A machine-learned model estimated all of the following values to approximate the stated functional; they are not calculations or measurements. Some random noise has been added.

For the C2SiV cluster in diamond-cubic Ge (Fd-3m), the full dissociation energy (cost of separating the cluster into a vacancy and individual dopants, all neutral) expected from ML-estimated HSE is 0.2 eV.
Density functional theory with ML-estimated HSE puts the overall binding energy for the Zn2V complex in diamond cubic Si (Fd-3m) (remark: all defects neutral) at about 3.62 eV.
We report the ML-estimated HSE binding energy (positive if they attract) (between neutral defects) for a defect pair of a silicon vacancy and silver at an interstitial site in diamond cubic elemental silicon as 3.82 eV.
In this work, the binding energy (positive if they attract) (between neutral defects) for Pd on Ge's site next to interstitial Cr in diamond-cubic Ge (Fd-3m) at the ML-estimated HSE level is about 1.97 eV.
What does ML-estimated HSE give for the total binding energy (fully separated minus clustered, neutral charge states throughout) of the Mg2AlV complex in Ge? 3.12 eV.
ML-estimated HSE | Al on Ge's site next to B on Ge's site in zinc-blende SiGe (F-43m, an ordered alloy) | E_bind (positive = bound) for neutral pair from neutral constituents | 0.5 eV
Within ML-estimated HSE, the neutral-interstitial binding energy for interstitial Cr attached to a dopant-vacancy complex of composition Al2V in germanium comes to 2.8 eV.
The ML-estimated HSE functional places the pairing energy (neutral defects, positive if bound) for carbon in an interstitial position next to nickel in an interstitial position in diamond-cubic germanium (Fd-3m) at 1.4 eV.
The ML-estimated HSE data give the incremental binding energy (separate cluster and interstitial minus the combined complex, all neutral) for the defect in diamond-cubic Ge (Fd-3m) made by adding interstitial Au to the vacancy-centred SnV cluster as about 4.3 eV.
Turning to the complex formed when a single Ti interstitial joins the dopant-decorated vacancy BeV in diamond-cubic Ge (remark: all defects neutral), the ML-estimated HSE incremental interstitial binding energy amounts to about 3.2 eV.
System: the complex formed when an interstitial Mo atom joins the dopant-decorated vacancy BeV in diamond cubic Si (Fd-3m); functional: ML-estimated HSE; attachment energy (one extra neutral interstitial joining a neutral cluster, positive if bound): 3.2 eV.
Q: What is the ML-estimated HSE binding energy (positive if they attract) (between neutral defects) for the (Cr<sub>Si</sub> + N<sub>i</sub>) complex in diamond cubic Si? A: about 2.4 eV.
With exchange and correlation described by ML-estimated HSE, the E_bind (positive means attraction) for neutral pair from neutral constituents for the Cd_{Si}-Nb_{Ge} complex in zinc blende Si0.5Ge0.5 (alloy with ordered site occupancy) is about 1.1 eV.
Result for a pair made of a substitutional O atom and a substitutional Ca atom (OGe–CaGe) in diamond-cubic germanium (Fd$\bar{3}$m), ML-estimated HSE level, binding energy E$_{b}$ (neutral pair from neutral constituents, isolated defects minus complex): 3.3 eV.
We report the ML-estimated HSE binding energy of the complex for neutral pair from neutral constituents (energy released on pairing) for the antimony–carbon complex (Sb_{Si}–C_{i}) in elemental silicon as 0.9 eV.
The ML-estimated HSE data give the pairing energy (positive = bound) for neutral pair from neutral constituents for a pair made of a Na atom occupying a Si lattice site and a W atom occupying a Ge lattice site in zincblende Si0.5Ge0.5 (ordered alloy) as 1.58 eV.
With exchange and correlation described by ML-estimated HSE, the binding energy (neutral defects, energy cost of separating the pair) for C on Ge's site next to Pt on Ge's site in diamond-cubic Ge (Fd-3m) is 0.5 eV.
